Wherever a method is named below, the value is a machine-learned estimate of what it would give, not a calculation or measurement. Some random noise has been added.

Method: surrogate HSE06; property: association energy for neutral pair from neutral constituents (isolated defects minus complex); structure: the La_Zr-Ti_i complex in zircon-type ZrSiO4; value: about 5.82 eV.
Property: pairing energy (energy cost of separating the pair) for neutral pair from neutral constituents; system: a complex of substitutional Ti and Cr at an interstitial site (Ti_C–Cr_i) in diamond (C); surrogate HSE06 value: 3.0 eV.
Applied to a vacancy of O next to interstitial H in rutile GeO2 (P42/mnm), surrogate HSE06 gives the association energy (> 0 is attractive) for neutral defects as 1.4 eV.
Turning to interstitial Ni next to interstitial Ta in Cu2O (Pn-3m), the surrogate HSE06 binding energy (positive if they attract) (between neutral defects) amounts to 1.66 eV.
Modelling a Ta–Co defect pair (Ta_Si–Coᵢ) in sinoite (disilicon dinitride oxide) with surrogate HSE06, one finds that the association energy for neutral defects (energy released on pairing) is 1.3 eV.
